Learned estimates of DFT results for possibly hypothetical materials (not simulated directly)

Calculations on monoclinic ZnCo4Rh [C2/m, #12] with ML-DFT (r2SCAN) yield a magnetization of 1.351 T.

With ML-DFT (r2SCAN), we obtain for hexagonal Pt6Sn9CoLi5 [P63/mmc, #194] a magnetization of 0.006 T.

Calculations on orthorhombic IRu2RhAl5 [Cmcm, #63] with ML-DFT (r2SCAN) yield a magnetization of 0.020 T.

With ML-r²SCAN+U, we obtain for triclinic ordered Ac2Gd2Cu2Zr0.5Ti0.5O10 [P-1, #2] a magnetization of 0.000 T.